# Values estimated by a neural network (not calculations)

## In8 Mg2 Zn1 [P4/mmm]
ML-DFT (r2SCAN) results
ratio of bulk modulus to shear modulus: 5.94

## Pd6 Sr1 W1 [P4/mmm]
ML-DFT (r2SCAN) results
ratio of bulk modulus to shear modulus: 2.47

## La3In2Zn2Bi4 [P42/mnm]
ML-DFT (r2SCAN) results
ratio of bulk modulus to shear modulus: 2.34

## BNi5Al6 [Immm]
ML-DFT (r2SCAN) results
ratio of bulk modulus to shear modulus: 1.89